Learned estimates of DFT results for known or invented materials.

We ran ML-r2SCAN+rVV10 on amorphous S56B44 oxynitride with 59% N (remark: a learned potential made the glass) and found that its Young's modulus is 75 GPa. When amorphous Nb-N (21 at.% N, balance Nb) is calculated with ML-r2SCAN (remark: a learned potential made the glass; the modulus is about 15% above a fully relaxed glass's), the Young's modulus is 163 GPa.